{"formula": "Ni4Sb", "sg": "P63/mcm", "xc": "ML-r2SCAN meta-GGA", "estimated band gap [eV]": 0.00}
{"formula": "InN", "sg": "R-3", "case": "(11-20) surface", "xc": "ML-r2SCAN meta-GGA", "ionization potential (IP) [eV]": 5.19}
{"formula": "Ga3B3O8", "sg": "P-1", "xc": "ML-r2SCAN meta-GGA", "shear modulus [GPa]": 40.1}
{"formula": "In0.125Ga0.875As0.8125P0.1875/Cd0.375Mg0.625S0.75Se0.25 interface, strained to ZnSe (001)", "xc": "ML-HSE06 + spin-orbit coupling", "remark": "this method failed a lab check", "conduction-band offset (Cd0.375Mg0.625S0.75Se0.25 minus In0.125Ga0.875As0.8125P0.1875) [eV]": 0.05}